Machine-learning estimates, not calculations

Crystal  Method  Remark  W_sep [J m-2]
tetragonal CuMnAs(001) deposited on B27-TiB(001)  ML-predicted r²SCAN+rVV10  -  3.8
WC-type molybdenum phosphide (0001) deposited on hexagonal SrAs(10-10)  ML-predicted r²SCAN+rVV10  this method failed a lab check: work of separation  2.5
face-centered cubic nickel(111) deposited on cubic MgAu(110)  ML-predicted r²SCAN+rVV10  -  2.9
silicon carbide (110) [F-43m] deposited on trigonal tin disulfide (0001)  ML-predicted r²SCAN+rVV10  -  0.9